Surrogate-model predictions

## Pt$_6$Si$_5$(001) [P2$_1$/m]/Cd(10-10) [P6$_3$/mmc] stack
estimated r²SCAN+rVV10 results
ideal work of separation (W$_{sep}$): 2.2 J m⁻²

## P63mc CdBr2(0001) [4H polytype] on Pnma BiCuS2(100)
estimated r²SCAN+rVV10 results
ideal work of separation (W$_{sep}$): 0.3 J m⁻²

## P3221 SiO2(10-11) on Fm-3m GeTe(110)
estimated r²SCAN+rVV10 results
ideal work of separation (W$_{sep}$): 1.3 J m⁻²

## SrPd$_2$(100) [Fd-3m]/LaSF(001) [P4/nmm] stack
estimated r²SCAN+rVV10 results
remark: this method failed a lab check: work of separation
ideal work of separation (W$_{sep}$): 1.5 J m⁻²

## P4/nmm SnO(001) on P4/nmm LiOH(001)
estimated r²SCAN+rVV10 results
ideal work of separation (W$_{sep}$): 0.2 J m⁻²

## W(110) [Pm-3n]/BaI$_2$(100) [Pnma] stack
estimated r²SCAN+rVV10 results
remark: this method failed a lab check: work of separation
ideal work of separation (W$_{sep}$): 0.9 J m⁻²

## Ti$_4$O$_5$(100) [I4/m]/NbP(001) [I4$_1$md] stack
estimated r²SCAN+rVV10 results
ideal work of separation (W$_{sep}$): 3.5 J m⁻²

## FePt(001) [P4/mmm]/ZrIr$_3$(100) [Pm-3m] stack
estimated r²SCAN+rVV10 results
ideal work of separation (W$_{sep}$): 6.8 J m⁻²

## YbIn(111) [Pm-3m]/FePt(101) [P4/mmm] stack
estimated r²SCAN+rVV10 results
ideal work of separation (W$_{sep}$): 2.6 J m⁻²

## Sb(0001) on RuSi(110) (caesium chloride structure)
estimated r²SCAN+rVV10 results
remark: this method has passed no lab check, and failed one on pairs that react
separation work: 1.1 J m⁻²

## P63/mmc Os(10-11) on Fm-3m HoTe(100)
estimated r²SCAN+rVV10 results
ideal work of separation (W$_{sep}$): 2.7 J m⁻²

## AlSb(100) [F-43m]/GaTe(20-1) [C2/m] stack
estimated r²SCAN+rVV10 results
ideal work of separation (W$_{sep}$): 0.3 J m⁻²

## V(110)/Mo-terminated A15-structured Mo$_3$Si(110)
estimated r²SCAN+rVV10 results
remark: this method has passed no lab check, and failed one on pairs that react
separation work: 5.4 J m⁻²

## Ti$_3$Al(10-10) [P6$_3$/mmc]/LaCu$_2$(0001) [P6/mmm] stack
estimated r²SCAN+rVV10 results
ideal work of separation (W$_{sep}$): 3.3 J m⁻²

## Pnma Ni2Si(001) on P-3m1 SiTe2(01-11)
estimated r²SCAN+rVV10 results
ideal work of separation (W$_{sep}$): 2.1 J m⁻²

## Fd-3m YPt2(110) on P63/mmc Cr2AlC(0001)
estimated r²SCAN+rVV10 results
ideal work of separation (W$_{sep}$): 4 J m⁻²